1. Mg$_4$Pd$_5$Zr(103) slab (P4/mmm): ML-r2SCAN meta-GGA work function Φ 3.95 eV
2. Al$_5$Co$_2$Si$_2$Ta$_3$(01$\bar{1}$2) slab (P$\bar{3}$m1): ML-r2SCAN meta-GGA work function Φ 4.47 eV
3. LuRu(111) slab (Pm$\bar{3}$m): ML-r2SCAN meta-GGA work function Φ 3.60 eV
4. Ir$_2$Ni$_3$Rh(10$\bar{1}$) slab (C2/m): ML-r2SCAN meta-GGA work function Φ 4.91 eV